Estimates, from a fitted model

Table. ML-estimated bulk modulus [gigapascals].
Al1 B1, 140
Ni2 O1 Zn3 (P4$_1$32, cubic), 140
Cr1 Dy1 Sb3, 80
As1 Mn1 Nb1, 150
Cd1 Nd1 Si2, 80
Nb2Ag2Mo3O8F14, 30
Ba1 Fe2 Sb2, 56
La$_{0.85}$Y$_{0.15}$Bi, 55
O7 Yb2 Zr2, 180
BeCrO4Si, 150
CaMg0.1Co0.9Si2O6, 120
MgGe2, 54
C1 Ge1, 200
Ca1 In5, 41
Al2 O12 Se3, 48
N2Ru, 340
N1 O1 Sb1, 28
DyTlTe2, 33
Cs1 P1 Sn1, 25
Be1 F3 Li1, 36
Sn$_{0.8}$Ge$_{0.2}$BrO, 21
Fe2 P2 Y1, 100
Co0.14Rh0.86, 260
P1 Rb3, 14
Ag4 Cd3 Se5, 50
Cu1 Eu1 Fe1 O5 Sr1, 120
Ba2 Cr1 O6 Pd1, 78
C$_{0.9975}$Fe$_{0.0025}$, 440
Cd1 Cu1 O2, 120
Na1.94Li0.06MgPb, 25
Zn1.007Te0.945Sb0.0466P0.0025, 49
Ba2Sc2Se5, 49